Output of a DFT surrogate for known or invented materials (not first-principles results):

Calculations on Ba6Ta3Cu4SnS2 [P-6m2] with ML-r2SCAN meta-GGA yield an interband ε_2 at 3 eV of 8.6. Calculations on Hf4ScC3N2 [R-3m] with ML-r2SCAN meta-GGA yield an interband ε_2 at 3 eV of 8.8. With ML-r2SCAN meta-GGA, we obtain for Sc3Hf2Y [P2_1/m] an interband ε_2 at 3 eV of 12.6. Calculations on La5YSc6Ti5Cu [Cmmm] with ML-r2SCAN meta-GGA yield an interband ε_2 at 3 eV of 11.6. With ML-r2SCAN meta-GGA, we obtain for BaMg2NiIn [P4/mmm] an interband ε_2 at 3 eV of 13.5. Calculations on IrRuSi [Ima2] with ML-r2SCAN meta-GGA yield an interband ε_2 at 3 eV of 17.8. With ML-r2SCAN meta-GGA, we obtain for YPt2GeTi [P4/nmm] an interband ε_2 at 3 eV of 13.8. With ML-r2SCAN meta-GGA, we obtain for Ca3PdZn3Ge2 [P-62m] an interband ε_2 at 3 eV of 11.2.